Estimates, from a fitted model

Columns: ML-estimated lattice constant a [Å]; ML-estimated volume per atom [Å³/atom]; ML-estimated room-temperature thermal conductivity [W/(m K)]; ML-estimated melting point [K]
Fe0.4W0.6B2 (P63/mmc, hexagonal) is 3.244 8.5 33 2285
Ba2Na0.99K0.01IO6 (Fm-3m, cubic) is 8.54 14.6 2.1 1718
Eu0.97Ca0.03Ni1.95As2 (I4/mmm) is 4.064 16.9 13 1524
Sr2CsIN2 (R-3m, rhombohedral) is 5.910 30 1.2 1177
Ti3Bi2H6O12 (R3c, rhombohedral) is 6.41 10.5 1.2 900
DyPPd (F-43m) is 5.837 18.1 2.7 1798
Li3PrAs2 (P-3m1, trigonal) is 4.265 18.7 2.6 1567
Dy2Pt2Pb (P4/mbm, tetragonal) is 7.54 22 22 1859
Cr2H2C (P-3m1, trigonal) is 3.468 7.7 19 1267
SmCo11Ta (I4/mmm, tetragonal) is 8.97 13.0 14 1589
LaAl0.55Si1.45 (I41/amd, tetragonal) is 4.425 22 14 1690
Ca2Al2GeO7 (P-421m) is 7.58 13.2 2.5 1783
Sc4C3 (R3m, rhombohedral) is 5.918 13.8 9 2208
NaCeSe2 (R-3m, rhombohedral) is 4.443 28 1.7 1659
Al2CoB2Rh5 (P4/mbm, tetragonal) is 7.00 11.9 19 1678
Al3Pt (P63/mmc, hexagonal) is 5.452 15.5 25 1496
DyFe6Pb6 (P6/mmm, hexagonal) is 6.281 19.0 6.1 1184
La2Co16.42Ti0.58 (R-3m, rhombohedral) is 7.18 13.6 14 1497
AgMnCrF6 (P321, trigonal) is 7.19 13.3 1.4 1016
Nb9Fe2Si8Ru18 (P4/mbm, tetragonal) is 8.07 14.2 5.7 2040
Co3As (P63/mmc, hexagonal) is 5.842 11.9 8 1257
MnHg(SON)4 (I-4, tetragonal) is 10.54 17.9 1.6 610
YPd2Cd3 (P6/mmm, hexagonal) is 5.784 20 35 1356
AlF2.97Cl0.03 (R-3c) is 4.998 11.0 12 1190
KIr5 (P6/mmm) is 5.259 17.3 28 2057
CaMg3Nb2O9 (P3c1, trigonal) is 5.507 11.2 3.1 1958
η-carbide-type Co3W3N is 10.55 11.9 3.5 1949
AlCo2Sn (Fm-3m, cubic) is 6.054 13.3 36 1527
RbZr2P3S12 (R-3c, rhombohedral) is 10.08 25 1.4 1123
Cs2LiLuCl6 (Fm-3m) is 10.13 28 0.77 1030
Sc5.9Cr0.1CoTe2 (P-62m, hexagonal) is 8.01 22 2.7 1658
Lu2Hf2O7 (Fd-3m, cubic) is 9.80 12.7 1.8 2642